Formula; Space group; Theory; Interband ε2 (3 eV)
In2MgNb intermetallic; No. 123; ML-DFT-r2SCAN; 19
Sc2MgAg intermetallic; No. 92; ML-DFT-r2SCAN; 8
ZrAg3Zn2 intermetallic; No. 194; ML-DFT-r2SCAN; 11
nickel iridium sulfide Ni2IrS4; No. 227; ML-DFT-r2SCAN; 10
Ba2Sn3In; R-3m; ML-DFT-r2SCAN; 12
Sc5Co6S4N3; No. 119; ML-DFT-r2SCAN; 10
Pt5GeAs; No. 123; ML-DFT-r2SCAN; 19
magnesium indium silicide Mg14InSi; No. 123; ML-DFT-r2SCAN; 4.8
MgSb2Rh; No. 63; ML-DFT-r2SCAN; 16
gadolinium telluride Gd5Te7; No. 12; ML-DFT-r2SCAN; 8
neodymium platinum carbide Nd3PtC; No. 221; ML-DFT-r2SCAN; 10
Pt2TiAl intermetallic; No. 123; ML-DFT-r2SCAN; 13
Al2InSb8Pd14Au7; No. 166; ML-DFT-r2SCAN; 11
La4AuPTe2; No. 10; ML-r²SCAN+rVV10; 7.0
copper palladium sulfide CuPd2S4; No. 65; ML-DFT-r2SCAN; 9
yttrium titanium nitride YTi4N6; No. 63; ML-DFT-r2SCAN; 11